Estimates for ideal, clean interfaces

crystal & functional & remark & work of separation [J/m²] \\
\hline
P$\bar{4}$m2 InGaSb$_2$(001) [zincblende (100)] covered by F$\bar{4}$3m silver iodide (100) & ML-predicted r2SCAN+rVV10 & - & 0.76 \\
P4$_2$/mnm titanium dioxide (110) covered by Fd$\bar{3}$m zinc gallate (111) & ML-predicted r2SCAN+rVV10 & - & 1.24 \\
Pm$\bar{3}$m CuAu$_3$(110) covered by Fm$\bar{3}$m thorium monoselenide (100) & ML-predicted r2SCAN+rVV10 & - & 2.38 \\
P4$_2$/nmc zirconia(001) covered by Fm$\bar{3}$m copper(111) & ML-predicted r2SCAN+rVV10 & this method failed a lab check: work of separation & 0.89 \\
P6$_3$/mmc carbon(0001) covered by Cmcm tantalum monoboride (010) & ML-predicted r2SCAN+rVV10 & - & 1.72 \\
P$\bar{4}$m2 InGaSb$_2$(100) [zincblende (110)] covered by Im$\bar{3}$ cobalt triantimonide (110) & ML-predicted r2SCAN+rVV10 & - & 1.27 \\
I4$_1$/amd BaCu$_2$O$_2$(100) covered by Fm$\bar{3}$m xenon(111) & ML-predicted r2SCAN+rVV10 & - & 0.2 \\
P-421c Pd4Se(001) on Pm-3m NbIr3(110) & ML-predicted r2SCAN+rVV10 & - & 4.85 \\
Cmcm scandium monogermanide (111) covered by I4/mmm Y$_2$BiO$_2$(001) & ML-predicted r2SCAN+rVV10 & - & 1.92 \\
Fm-3m Pt(110) on Cmc21 Cs2S3(110) & ML-predicted r2SCAN+rVV10 & this method failed a lab check: work of separation & 1.07 \\
Pm-3m YPt3(100) on Fd-3m Ge(100) & ML-predicted r2SCAN+rVV10 & this method failed a lab check: work of separation & 4.21 \\
P63/mmc V2AlC(0001) on P-3m1 SrMg2Bi2(10-11) & ML-predicted r2SCAN+rVV10 & this method failed a lab check: work of separation & 1.92 \\
P2$_1$/c tantalum oxynitride (100) covered by I4/mmm Hf$_3$Te$_2$(001) & ML-predicted r2SCAN+rVV10 & this method failed a lab check: work of separation & 0.48 \\
I$\bar{4}$2d zinc germanium arsenide (100) covered by P$\bar{4}$2$_1$c Pd$_4$Se(001) & ML-predicted r2SCAN+rVV10 & this method failed a lab check: work of separation & 2.53 \\
P4/mbm Mo$_3$B$_2$(110) covered by R32 trinickel diselenide (10$\bar{1}$1) & ML-predicted r2SCAN+rVV10 & - & 2.87 \\
Fd-3m Si(110) on R-3c PrAlO3(01-12) & ML-predicted r2SCAN+rVV10 & - & 1.62 \\
R$\bar{3}$m calcium cyanamide (11$\bar{2}$0) covered by C2/m Ni$_3$Sn$_4$(100) & ML-predicted r2SCAN+rVV10 & this method failed a lab check: work of separation & 1.1 \\
Pm$\bar{3}$m FeCo(110) covered by I4/mcm pentatungsten trisilicide (110) & ML-predicted r2SCAN+rVV10 & - & 4.53 \\
Pm-3m HoRh(110) on Cmc21 Si2N2O(100) & ML-predicted r2SCAN+rVV10 & this method failed a lab check: work of separation & 3.43 \\
I4/mcm CuAl2(211) on F-43m ZnTe(110) & ML-predicted r2SCAN+rVV10 & this method failed a lab check: work of separation & 0.74 \\
Sn(100) on SiC(10−10) (4H structure) & ML-predicted r2SCAN+rVV10 & this method failed its lab check & 2.17 \\
Fm$\bar{3}$m sodium chloride (100) covered by I4/mcm ditungsten boride (001) & ML-predicted r2SCAN+rVV10 & this method failed a lab check: work of separation & 0.49 \\
Im-3m Li(100) on I4/mcm CuAl2(101) & ML-predicted r2SCAN+rVV10 & - & 1.75 \\
Fm$\bar{3}$m silver chloride (100) covered by P$\bar{3}$m1 neodymium oxyselenide (01$\bar{1}$1) & ML-predicted r2SCAN+rVV10 & - & 0.92 \\